B₉H₁₆O₄ (P6₃cm) / ML-r2SCAN+rVV10 / electron effective mass m* 6.4 m_e
film of WC on AlGaSb₂(001) / ML-r²SCAN / interfacial energy σ 2.43 J/m^2
a-Zr₀.₉Ti₀.₁O₁.₂₂N₀.₅₂/4H-SiC stack / ML-r2SCAN with hybrid band edges (remark: a learned potential made the glass; this method failed a lab check) / conduction band offset (CBO, the insulator relative to the semiconductor) -0.47 eV
SnPb₃(2 1 0) surface (Pm3̄m) / ML-r2SCAN+rVV10 / electron work function 3.98 eV
Co₂Sr₂I(101̄0) surface (P6₃/mmc) / ML-RPBE / ΔE_ads(COOH) at the RPBE level -1.34 eV
β-Ga₂O₃/β-Ga₁.₅In₀.₅O₃ heterojunction, pseudomorphic on β-AlIn₀.₅Ga₀.₅O₃(2̄01) / an ML model of a dielectric-dependent hybrid+SOC (remark: this method failed a lab check) / conduction band lineup (second layer measured from the first layer) -0.07 eV
FeAgK₂N₂ (Ibam), temperature: 300 / ML-r2SCAN+rVV10 / r2SCAN-BTE orientationally averaged lattice thermal conductivity at 300 K in the isotopically pure limit 3.8 W m⁻¹ K⁻¹
NaScSe2 (P63/mmc) / ML-r2SCANh / estimated band gap 2.31 eV
Ir₆AlFe₅ (Immm) / ML-r²SCAN / estimated band gap 0.00 eV
film of Co(0001) on W₂B(101) (CuAl2 structure) / ML-r2SCAN+rVV10 (remark: this method failed a lab check) / work of separation W_sep 4.86 J/m^2
film of Pt(001) on Ni₂Si(101) (Co2Si structure) / ML-r2SCAN+rVV10 (remark: this method failed a lab check) / work of separation W_sep 4.37 J/m^2
Cu₃CdCs₃SiSe₄S₂ (P4̄2m) / ML-r2SCAN+rVV10 / electron effective mass m* 0.32 m_e
crystalline Zr3NbN4 on amorphous HfSiO4 / ML-r²SCAN (remark: a learned potential made the glass; this method failed a lab check) / effective work function (EWF) 3.71 eV
MgCaLaSbO6 (Pc) / ML-r²SCAN / electronic dielectric constant 3.84
glassy SiAlBOx (Si:Al:B = 63:25:12) / ML-r2SCAN+rVV10 (remark: a learned potential made the glass) / modulus of elasticity in tension 68 GPa
glassy Ge–Te–Se–S (16 at.% Ge, 47 at.% Te, 18 at.% Se and 19 at.% S) / an ML model of a learned potential / specific mass 4.58 g cm⁻³